Q: What does ML-r2SCAN+rVV10 shifted to the HSE06 gap give for Cs5LiP2 [P63/mmc]?
A: The absorption coefficient at 589 nm from direct transitions is 13.8 per μm.

Q: What does ML-r2SCAN shifted to the HSE06 gap + spin-orbit coupling give for Cl5 Dy1 O20 Rb2 [P$\bar{1}$, #2]?
A: The absorption coefficient at 589 nm from direct transitions is 0.0 per μm.